Within ML-r2SCAN, MgCd2O3 (Cc) (at 300 K) is found to have a lattice thermal conductivity κ$_{pure}$ of isotopically pure material of 8.5 W m-1 K-1.

Within ML-r2SCAN, orthorhombic lanthanum(III) sulfide (La$_{2}$S$_{3}$) (Pnma) (temp. 300 K) is found to have a lattice thermal conductivity κ$_{pure}$ of isotopically pure material of 2.58 W m-1 K-1.

RaZnAsF (P21) (at 300 K) was studied in ML-r2SCAN, where its lattice thermal conductivity κ$_{pure}$ of isotopically pure material equals 2.35 W m-1 K-1.

Within ML-r2SCAN+U, ErCoS3 (Pnma) (at 300 K) is found to have a lattice thermal conductivity κ$_{pure}$ of isotopically pure material of 4.9 W m-1 K-1.

Within ML-r2SCAN, monoclinic Li$_{2}$BiSbTe$_{4}$ (P2) (temperature: 300) is found to have an average lattice thermal conductivity κ$_{L}$ at 300 K without isotope scattering (Boltzmann transport equation, r2SCAN) of 0.84 W m-1 K-1.

Within ML-r2SCAN+U, triclinic Mg$_{2}$MnTaO$_{6}$ (P1) (temp. 300 K) is found to have a lattice thermal conductivity κ$_{pure}$ of isotopically pure material of 7.8 W m-1 K-1.

Within ML-r2SCAN+rVV10, monoclinic ZnCd$_{8}$HgTe$_{10}$ (P2$_{1}$/c) is found to have an average lattice thermal conductivity κ$_{L}$ at 300 K without isotope scattering (Boltzmann transport equation, r2SCAN) of 0.98 W m-1 K-1.

Within ML-r2SCAN+rVV10, Cs3RbLi2Ga2P4 (Imm2) (at 300 K) is found to have a lattice thermal conductivity κ$_{pure}$ of isotopically pure material of 1.42 W m-1 K-1.

monoclinic AgSc(SeO$_{4}$)$_{2}$ (C2/m) (temp. 300 K) was studied in ML-r2SCAN, where its lattice thermal conductivity κ$_{pure}$ of isotopically pure material equals 1.03 W m-1 K-1.

Within ML-r2SCAN, CuTaO3F (P-1) (at 300 K) is found to have a lattice thermal conductivity κ$_{pure}$ of isotopically pure material of 7.5 W m-1 K-1.

monoclinic Sr$_{4}$SiSnTe$_{3}$Se$_{3}$F$_{4}$ (Cm) (temp. 300 K) was studied in ML-r2SCAN, where its lattice thermal conductivity κ$_{pure}$ of isotopically pure material equals 0.84 W m-1 K-1.

tetragonal Mg$_{2}$Al$_{4}$SiTe$_{10}$ (I$\bar{4}$) (temp. 300 K) was studied in ML-r2SCAN+rVV10, where its lattice thermal conductivity κ$_{pure}$ of isotopically pure material equals 3.04 W m-1 K-1.